Surrogate-model predictions

ML-HSE06 run on alpha-CaF2, S on F's site next to interstitial Be finished: binding energy of the pair in charge state +2 = 0.81 eV